{"compound": "As4Te3", "space_group": "Pnnm", "system": "(120) surface, from the bulk band edges", "method": "ML-r²SCAN+rVV10", "ionisation energy [eV]": 4.78}
{"compound": "Ca3O8V2", "space_group": "#64", "system": "(111) slab, from the bulk band edges", "method": "ML-HSE06", "ionisation energy [eV]": 7.10}
{"compound": "B2C2Mg", "space_group": "#58", "system": "(010) slab, from the bulk band edges", "method": "ML-HSE06", "ionisation energy [eV]": 2.48}
{"compound": "HfMn2O6", "space_group": "#162", "system": "(10-13) slab, from the bulk band edges", "method": "ML-r²SCAN+U", "ionisation energy [eV]": 7.50}
{"compound": "Ca4GeO5", "space_group": "#79", "system": "(100) slab, from the bulk band edges", "method": "ML-HSE06", "ionisation energy [eV]": 4.29}
{"compound": "CaO3Pb", "space_group": "#62", "system": "(101) slab, from the bulk band edges", "method": "ML-HSE06", "ionisation energy [eV]": 6.44}
{"compound": "Cu2Mg2P4Sr3", "space_group": "#164", "system": "(10-14) slab, from the bulk band edges", "method": "ML-r2SCAN", "ionisation energy [eV]": 3.02}
{"compound": "FeO8P2Zn2", "space_group": "#2", "system": "(100) slab, from the bulk band edges", "method": "ML-HSE06", "ionisation energy [eV]": 6.90}
{"compound": "SnGeTe2", "space_group": "Pmc21", "system": "(110) surface, from the bulk band edges", "method": "ML-r²SCAN+rVV10", "ionisation energy [eV]": 4.62}
{"compound": "F3Fe", "space_group": "#167", "system": "(01-12) slab, from the bulk band edges", "method": "ML-r²SCAN+U", "ionisation energy [eV]": 11.08}
{"compound": "AsPSnSr2", "space_group": "#13", "system": "(310) slab, from the bulk band edges", "method": "ML-HSE06", "ionisation energy [eV]": 3.76}
{"compound": "Ca3IrO5", "space_group": "#2", "system": "(010) slab, from the bulk band edges", "method": "ML-HSE06", "ionisation energy [eV]": 4.02}